Estimates, from a fitted model

Columns: ML-estimated formation energy [eV/atom]; ML-estimated thermal conductivity [W/m·K]; ML-estimated Debye temperature [K]
barium molybdenum oxide (Ba₂Mo₃O₈) is -2.51 7.1 410
silver sulfide (AgS₂) is -0.09 9.1 238
PRh is -0.71 15.4 415
F₃I₂Na is -1.56 0.91 162
BrFeO is -1.25 6.9 234
ordered LuSe₂.₅S₆.₅ [No. 2] is -0.51 1.55 179
praseodymium hydride (PrH₃) is -0.60 4.58 392
F₂I is -1.20 1.26 165
P8O15 is -2.16 5.1 330
MgAl2Ni is -0.38 55 464
Co₂PtSb is -0.16 15.4 249
lithium lanthanum oxide (Li₂La₂O₂) [No. 12] is -2.14 19.8 275
indium oxide (InO₂) is -1.53 13.0 430
gallium bromide (GaBr₂) is -1.05 2.10 130
Hf-Al-Ga-Sn compound Hf₅Al₀.₀₆₄Ga₀.₀₉₆Sn₃ is -0.55 5.9 248
Br₆HfRb₂ [No. 225] is -1.93 0.59 130